{"formula": "monoclinic LiSr₃IrO₆", "sg": "#15", "xc": "ML-r2SCAN and HSE06", "electronic zero-frequency reflectivity R(0)": 0.124}
{"formula": "tetragonal Li₃CuO₃", "sg": "#136", "xc": "ML-HSE06", "electronic zero-frequency reflectivity R(0)": 0.107}